1. tetragonal Bi<sub>4</sub>Ca<sub>5</sub> (space group #139): ML-DFT-r2SCAN average interband ε₂ between 800 and 2500 nm 7
2. trigonal Ga<sub>3</sub>Cu<sub>8</sub>Ge<sub>16</sub>Au (space group #164): ML-DFT-r2SCAN average interband ε₂ between 800 and 2500 nm 43
3. BiCuP (space group I41md): ML-DFT-r2SCAN average interband ε₂ between 800 and 2500 nm 23
4. orthorhombic CsY<sub>4</sub>NpGe<sub>7</sub>Mo<sub>2</sub> (space group #59): ML-DFT-r2SCAN average interband ε₂ between 800 and 2500 nm 21